Crystal & Theory & Remark & Formation energy [eV/atom] \\
\hline
amorphous Si$_{0.74}$La$_{0.26}$O$_{0.34}$N$_{1.02}$ & ML-r²SCAN+rVV10 & a learned potential made the glass & -1.75 \\
amorphous (In$_2$O$_3$)$_{0.338}$(SnO$_2$)$_{0.529}$(Ga$_2$O$_3$)$_{0.132}$ & ML-r²SCAN+rVV10 & a learned potential made the glass & -1.81 \\